Machine-learning estimates, not calculations

| Crystal | Space group | Case | Functional | Remark | Result |
|---|---|---|---|---|---|
| monoclinic ZrO2 | P21/c | vacancy of O next to interstitial Ni | surrogate HSE06 | shallow levels aren't counted | +1/0 level, VBM-referenced 3.86 eV |
| 2H-WS2 | P63/mmc | complex of the W vacancy and the Hf-on-W substitution at nearest-neighbour separation | ML-HSE06 | - | binding energy (positive if they attract) (Hf_W(-1) + v_W(-1) → Hf_W–v_W(-2)) 0.83 eV |
| zinc-blende ZnSe | - | substitutional B on the Zn sublattice next to Ba in place of one Zn atom | ML-estimated HSE06 | shallow levels aren't counted | thermodynamic charge transition level (+1/-1) from the valence band 2.4 eV |
| 3C-SiC | - | In substituting C and migrating via a C vacancy in charge state -2 | surrogate r2SCAN | - | diffusion barrier 5.66 eV |